formula	symmetry	system	theory	electron band mass [m_0]
Cu2SiO4	Pnma	-	ML-HSE06 with spin-orbit coupling where it matters, over all directions	6.5
tetragonal MgCoF$_4$	I4$_1$md	-	ML-r2SCAN+rVV10	30
MnIBr	P21/c	-	ML-r2SCAN+U	1.98
tetragonal BaMgGeTe$_4$	I$\bar{4}$	-	ML-r2SCAN+rVV10	0.55
rhombohedral CdGeCl$_2$	R3m	-	ML-r2SCAN+rVV10	0.43
monoclinic Na$_4$TaV$_3$N$_8$	C2/m	-	ML-HSE06 with spin-orbit coupling where it matters, over all directions	0.84
monoclinic Ba$_3$CaEr$_8$Se$_{16}$	Cc	-	ML-r2SCAN+rVV10	0.57
trigonal AcNiReO$_6$	P312	-	ML-r2SCAN+U	1.24
Sr(N3)F	P21/m	-	ML-r²SCAN	1.35
triclinic C$_8$H$_{22}$Al$_2$F$_2$N$_2$O$_8$P$_2$	P$\bar{1}$	-	ML-r2SCAN+rVV10	1.07
orthorhombic Lu$_2$ZrTi$_2$S$_3$O$_6$	Amm2	-	ML-r2SCAN+rVV10	1.17
monoclinic Bi$_2$CuSnS$_6$	P2$_1$/m	-	ML-r²SCAN	2.05
tetragonal Rb$_3$LaP$_2$	I$\bar{4}$	-	ML-r2SCAN+rVV10	0.43
triclinic RbCdAgBr$_5$Cl$_6$	P$\bar{1}$	-	ML-r2SCAN+rVV10	9.3
alpha-dibismuth trimolybdenum dodecaoxide	-	-	ML-r2SCAN+rVV10	2.8
orthorhombic CsRaSc$_3$S$_6$	Pnma	-	ML-r2SCAN, without spin-orbit coupling, over all directions	0.93
Sb2P3N7	P-421m	-	ML-r2SCAN+rVV10	0.79
trigonal Sr$_5$C$_4$O$_{15}$	P$\bar{3}$c1	-	ML-r²SCAN	4.0
rhombohedral Rb$_5$SbPdSe$_5$	R3m	-	ML-r2SCAN+rVV10	1.51
rhombohedral LaGdAl$_2$O$_6$	R32	-	ML-r²SCAN	5.0
orthorhombic LaY$_3$Fe$_3$CuSe$_{10}$	Cmc2$_1$	-	ML-r²SCAN	6.6
monoclinic RbZnH$_3$	P2$_1$/c	-	ML-r²SCAN	0.73
orthorhombic Sr$_2$InCu$_2$GaO$_7$	Ima2	-	ML-r²SCAN	1.27
tetragonal K$_3$PbBr$_5$	P4$_1$	-	ML-r2SCAN+rVV10	1.34
orthorhombic BiCu$_3$S$_3$	P2$_1$2$_1$2$_1$	carriers: electrons	ML-HSE06 with spin-orbit coupling where it matters, over all directions	0.74
Lu3AuTa12O36	Pm	-	ML-r²SCAN	2.00
triclinic Sr$_5$Cr$_2$N$_7$	P$\bar{1}$	-	ML-r²SCAN	2.43
Na2In2SnS6	Cc	-	ML-r2SCAN+rVV10	0.36
CaB2TeO6	R-3	-	ML-r2SCAN, without spin-orbit coupling, over all directions	1.35
tetragonal RhAlTeO$_6$	P4$_2$nm	-	ML-r²SCAN	0.76
triclinic C$_{32}$H$_{32}$Cu$_2$O$_2$	P$\bar{1}$	-	ML-r2SCAN+rVV10	9.7
cubic NiTl$_2$O$_4$	Fd$\bar{3}$m	-	ML-HSE06 with spin-orbit coupling where it matters, over all directions	0.212